The following values are all machine-learning estimates of the named functional's results, rather than calculations or measurements. Some random noise has been added.

The predicted pairing energy (isolated neutral defects minus neutral pair, positive if bound) for one Zn atom in an interstitial position and Mn on the In sublattice side by side in InP (F-43m), using ML-estimated HSE06, is about 0.92 eV.
Estimated neutral-pair binding energy for C occupying one O site paired with the W interstitial at nearest-neighbour distance in quartz-type GeO2 (ML-estimated HSE06): 4.6 eV.
The value we adopt for the ML-estimated HSE06 defect-pair binding energy (all species neutral, positive for attraction) of an extra Au atom between lattice sites as a nearest neighbour of a single Ta interstitial in GeO2 (P42/mnm) is 1.05 eV.
Note on the V_O defect in rhombohedral LaAlO3 after capturing interstitial Sc (remark: all defects neutral): pair binding energy with ML-estimated HSE06 is 1.56 eV.
Going by ML-estimated HSE06, the defect-pair binding energy for Nb at an interstitial site with B substituting for Hf as its nearest neighbour in monoclinic HfO2 (remark: all defects neutral) should be 6.5 eV.
Within the ML-estimated HSE06 approximation, the pair binding strength (energy by which the neutral pair lies below its separate neutral constituents) for the Si_B substitutional defect directly beside one Si atom in place of a host As atom in zinc-blende BAs takes the value 2.12 eV.
As for the Br-on-O substitution immediately neighbouring La occupying one Hf site in polar orthorhombic HfO2 (remark: all defects neutral), the binding energy with ML-estimated HSE06 comes out at about 4.9 eV.
For the Si-on-P substitution and a single Ga atom replacing In side by side in InP (F-43m), the association energy (energy released on pairing, with all species neutral) at the ML-estimated HSE06 level of theory is 0.24 eV.
Evaluating the defect-pair binding energy (all species neutral, positive for attraction) for a pair of adjacent defects in GaSb comprising the Co_Ga substitutional defect and Bi on the Ga sublattice with ML-estimated HSE06 gives 1.16 eV.
